Surrogate-model predictions (not simulated directly):

orthorhombic Y4InCuO [#63]
functional: ML-r2SCAN
ratio of absorption cross-section to particle volume for a small sphere suspended in water at wavelengths of 400 to 700 nm: 22.6 μm²/μm³

tetragonal MgSiN2 [#122]
functional: ML-r2SCAN
phonon free energy at 200 K: 94.9 meV per atom

MgZnO (25% Mg)/AlGaN (6.25% Al) interface (substrate: In0.25Ga0.75N(0001))
functional: ML-HSE06 with spin–orbit coupling
predicted bandgap of Al0.0625Ga0.9375N: 2.76 eV

AlV2Pt [P4/mmm]
functional: ML-r2SCAN
transverse elastic wave velocity vt: 2.86 km s⁻¹

monoclinic Eu3Al2As4 [#15]
functional: ML-r2SCAN+rVV10
percentage of solar radiation absorbed by an opaque slab: 70.1 %

monoclinic Fe5LaAs4 [#12]
functional: ML-r2SCAN
minimum Drude plasma frequency over polarization directions: 1.64 eV

monoclinic SrCaPdAu2 [#12]
functional: ML-r2SCAN
bulk modulus: 54 GPa

tetragonal Y4Fe4Co3Si6B2Pd [#115]
functional: ML-r2SCAN
largest on-site spin moment (sphere-integrated): 1.79 Bohr magnetons